{"formula": "K2CdSiO4", "sg": "No. 82", "case": "interstitial O", "xc": "ML-HSE06 hybrid DFT", "remark": "further charges may be stable", "transition level above valence band (+1/0) [eV]": 0.7}
{"formula": "V2Fe3Ge2", "sg": "R3m", "xc": "ML-r2SCAN meta-GGA", "hole mass [m_e]": 1.4}
{"formula": "interface between V2C and InAlAs2(110)", "xc": "ML-r2SCAN with HSE06 band edges", "remark": "this method failed a lab check", "electron barrier [eV]": 0.4}
{"formula": "ordered Hf0.9375Zr0.0625O2", "sg": "No. 229", "xc": "ML-HSE06 hybrid DFT", "estimated band gap [eV]": 4.8}
{"formula": "ZrCdNiW", "sg": "No. 10", "case": "(001) slab", "xc": "ML-r2SCAN meta-GGA", "surface energy [J/m2]": 0.8}
{"formula": "interface between VNi3 and Si(110), with segregated P", "xc": "ML-r2SCAN with HSE06 band edges", "remark": "this method failed a lab check", "electron barrier [eV]": 0.5}
{"formula": "Sr3CrC3", "sg": "No. 176", "case": "(10-11) slab", "xc": "ML-r2SCAN meta-GGA", "work function [eV]": 2.3}
{"formula": "Fm-3m TiN(100) on P4/nmm ThOS(001)", "xc": "ML-r2SCAN+rVV10 with HSE06 band edges", "remark": "this method failed a lab check", "electron barrier [eV]": -0.4}
{"formula": "Li4BeH6", "sg": "No. 9", "xc": "ML-r2SCAN meta-GGA", "hole mass [m_e]": 2.2}
{"formula": "MgSeO4", "sg": "Pnma", "case": "Li on Mg's site", "xc": "ML-DD-RSH-CAM", "remark": "further charges may be stable", "transition level above valence band (+1/0) [eV]": 1.9}
{"formula": "FrY(CO3)2", "sg": "No. 15", "case": "(11-1) slab", "xc": "ML-r2SCAN+rVV10", "ionization energy [eV]": 6.0}
{"formula": "Ti2AlN(0001) (P63/mmc)/BiSe2(10-1) (C2/m)", "xc": "ML-r2SCAN+rVV10 with HSE06 band edges", "remark": "this method failed a lab check", "electron barrier [eV]": 0.5}
{"formula": "Zn(HF)2(AsF6)2", "sg": "No. 2", "xc": "ML-r2SCAN+rVV10", "mean electron effective mass [m_e]": 0.8}
{"formula": "ScMo2N2O", "sg": "No. 2", "xc": "ML-r2SCAN meta-GGA", "formation energy [eV/atom]": -1.5}
{"formula": "Cu2BeSiTe4", "sg": "Pmn21", "case": "(010) surface", "xc": "ML-r2SCAN+rVV10", "surface energy [J/m2]": 0.4}
{"formula": "La15Ti5Al8Ru4", "sg": "No. 2", "xc": "ML-r2SCAN meta-GGA", "plasma frequency [eV]": 1.4}
{"formula": "amorphous Sr0.7Zr0.3O1.3 on GaN", "xc": "ML-r2SCAN with hybrid band edges", "remark": "a learned potential made the glass; this method failed a lab check", "electron barrier [eV]": 1.5}
{"formula": "K3VSe4", "sg": "P-43m", "xc": "ML-r2SCAN+rVV10", "mean lattice thermal conductivity with one isotope of each element at 300 K by the Boltzmann equation in r2SCAN [W/(m K)]": 0.4}
{"formula": "Y5Tl2B8", "sg": "No. 166", "xc": "ML-HSE06 hybrid DFT", "estimated band gap [eV]": 0.0}
{"formula": "P-3m1 CaZn2As2(0001) on P4/nmm NaMgAs(001)", "xc": "ML-r2SCAN+rVV10 with HSE06 band edges", "valence offset (film less substrate) [eV]": 0.7}
{"formula": "VMn3Ni12", "sg": "No. 123", "xc": "ML-r2SCAN meta-GGA", "plasma frequency [eV]": 3.3}
{"formula": "BaGaGeH", "sg": "P3m1", "xc": "ML-r2SCAN meta-GGA", "remark": "without LO-TO splitting", "highest zone-center phonon frequency [cm-1]": 1250}
{"formula": "junction between In0.875Ga0.125As and GaAs0.125Sb0.875 (substrate: InAs(001))", "xc": "ML-HSE06+SOC", "remark": "this method failed a lab check", "hole barrier from the first layer into the second [eV]": -0.5}
{"formula": "Ga–Nb–Ge metallic glass (41 at.% Ga, 36 at.% Nb and 23 at.% Ge)", "xc": "ML-r2SCAN+rVV10", "remark": "a learned potential made the glass", "density [g/cm³]": 7.3}
{"formula": "ordered W0.5Mo0.5TeS", "sg": "No. 187", "case": "at T = 300 K", "xc": "ML-r2SCAN+rVV10", "isotopically pure lattice thermal conductivity [W/(m K)]": 39}
{"formula": "ordered Mg0.25Hg0.25Cd0.5Se", "sg": "No. 121", "case": "Ho dopant on a Hg site", "xc": "ML-r2SCAN+rVV10 with HSE06 band edges", "remark": "further charges may be stable; 4f levels left out", "transition level above valence band (+1/0) [eV]": 1.6}
{"formula": "Sr3Zn8", "sg": "No. 12", "xc": "ML-r2SCAN meta-GGA", "bulk modulus [GPa]": 44}
{"formula": "Cs3Pd6In2Sn4", "sg": "No. 58", "xc": "ML-DFT (PBEsol)", "phonon-limited resistivity at 300 K [μΩ cm]": 47}
{"formula": "V4Co5As5", "sg": "I-4", "xc": "ML-r2SCANh", "static dielectric constant": 31}
{"formula": "a-Ga–Sb–S (20 at.% Ga, 25 at.% Sb and 55 at.% S)", "xc": "ML-r2SCAN+D3", "remark": "a learned potential made the glass", "formation energy [eV/atom]": -0.4}
{"formula": "a-TaHfNbOx (Ta:Hf:Nb = 43:35:22)", "xc": "ML-r2SCAN meta-GGA", "remark": "a learned potential made the glass", "static dielectric constant": 19}
{"formula": "B4C", "sg": "Cm", "xc": "ML-r2SCAN meta-GGA", "electronic permittivity": 6.8}